Calculated results with some random noise added

## baddeleyite-type HfO2, niobium substitutional on hafnium complexed with an yttrium substitutional on hafnium
approximate hybrid DFT (HSE06) results
E_bind (Fermi energy at mid-gap, positive if bound): 0.26 eV

## wurtzite GaN [P63mc], vacancy of Ga next to interstitial H
approximate hybrid DFT (HSE06) results
E_bind (Fermi energy at mid-gap, positive if bound): 3.22 eV